Values estimated by a neural network for possibly hypothetical materials (not first-principles results):

Q: What does ML-r²SCAN+rVV10 give for monolayer WSi2N4 on Sn(100)?
A: The unrelaxed interfacial cleavage energy is 0.3 J/m².

Q: What does ML-r²SCAN+rVV10 give for monolayer HfSe2 on Sc(10-10)?
A: The unrelaxed interfacial cleavage energy is 2.2 J/m².

Q: What does ML-r²SCAN+rVV10 give for the 1L-PdSe2/As (01-12) interface?
A: The unrelaxed interfacial cleavage energy is 0.3 J/m².

Q: What does ML-r²SCAN+rVV10 give for the 1L-arsenene/Cr (100) interface?
A: The unrelaxed interfacial cleavage energy is 4.9 J/m².

Q: What does ML-r²SCAN+rVV10 give for the 1L-WSSe (Se side down)/Os (10-10) interface?
A: The unrelaxed interfacial cleavage energy is 1.4 J/m².

Task: estimate the ML-r²SCAN+rVV10 result for the 1L-MoS2/VSe2 interface.
Answer: unrelaxed interfacial cleavage energy 0.3 J/m²

Task: estimate the ML-r²SCAN+rVV10 result for monolayer PtS2 on PdBi2.
Answer: unrelaxed interfacial cleavage energy 0.4 J/m²

Task: estimate the ML-r²SCAN+rVV10 result for monolayer SnSe on Cu3Au(111).
Answer: unrelaxed interfacial cleavage energy 1.0 J/m²

Q: What does ML-r²SCAN+rVV10 give for monolayer PdSe2 on Sn(100)?
A: The unrelaxed interfacial cleavage energy is 0.5 J/m².

Task: estimate the ML-r²SCAN+rVV10 result for the 1L-Bi2Te3/Co (10-10) interface.
Answer: unrelaxed interfacial cleavage energy 2.2 J/m²

Task: estimate the ML-r²SCAN+rVV10 result for monolayer GeS on Ag(110).
Answer: unrelaxed interfacial cleavage energy 0.9 J/m²

Q: What does ML-r²SCAN+rVV10 give for the 1L-GaTe/As (01-12) interface?
A: The unrelaxed interfacial cleavage energy is 0.3 J/m².

Q: What does ML-r²SCAN+rVV10 give for the 1L-α-In2Se3 (octahedral In down)/Ag (111) interface?
A: The unrelaxed interfacial cleavage energy is 0.9 J/m².

Task: estimate the ML-r²SCAN+rVV10 result for the 1L-arsenene/Ag (111) interface.
Answer: unrelaxed interfacial cleavage energy 0.8 J/m²

Task: estimate the ML-r²SCAN+rVV10 result for the 1L-SnS2/Bi (01-12) interface.
Answer: unrelaxed interfacial cleavage energy 0.3 J/m²

Task: estimate the ML-r²SCAN+rVV10 result for the 1L-BiOBr/PtTe interface.
Answer: unrelaxed interfacial cleavage energy 0.2 J/m²